{"compound": "monoclinic silver zinc phosphate", "space_group": "P2_1/c", "system": "terbium on the zinc site, under the most favorable growth conditions for the defect", "method": "ML-r2SCAN with HSE06 band edges", "remark": "further charges may be stable", "formation energy with Fermi level in mid gap [eV]": 1.93}
{"compound": "Li(110) on AlN(10−10) (wurtzite structure)", "method": "ML-r2SCAN+rVV10", "remark": "this method failed a lab check", "work of separation [J/m²]": 1.72}
{"compound": "tetragonal Cr1 Ga1 Mg1 Se4", "space_group": "I-4", "method": "ML-r2SCAN and r2SCAN+rVV10", "electronic permittivity": 6.79}
{"compound": "monoclinic N4 Sc1 V1 Zr2", "space_group": "Cm", "system": "neutral nitrogen-site vacancy, under nitrogen-rich conditions", "method": "ML-DFT-r2SCAN", "formation energy [eV]": 3.45}
{"compound": "Ca2SnO4(111) (Pbam)/CdZnTe2(100) (P-4m2) [zincblende (110)], coincidence cell 2", "method": "ML-r2SCAN+rVV10 with HSE06 band edges", "valence offset (film less substrate) [eV]": -2.34}
{"compound": "monoclinic Fe4 Mg6 O25 S3 Se2", "space_group": "P2_1/c", "method": "ML-DFT-HSE06", "predicted band gap [eV]": 3.68}
{"compound": "monoclinic Hg2 Nb3 Se11", "space_group": "C2/m", "method": "ML-optB86b-vdW", "formation energy [eV/atom]": -0.52}
{"compound": "Hf5Si3 on Si(111), with segregated Li", "method": "ML-r2SCAN with HSE06 band edges", "remark": "this method failed a lab check", "electron barrier [eV]": 0.39}